Estimates, from a fitted model

ML-estimated Debye temperature [K]:
SmB4Rh6: 430
Zn2InPN4: 540
ScSn6Te9: 180
AuRu2Sb2 (I4/mmm): 230
Fe3KLi3P4Sn: 350
ZrSi0.75Ge0.25O4: 670
HO4PZn: 360
As7Nd2Ni12 (P63/m): 350